Surrogate-model predictions

## Ir(100)/BaWO₄(101)
ML-predicted r2SCAN+rVV10 results
remark: this method failed a lab check: work of separation
work of separation W_sep: 0.73 J/m2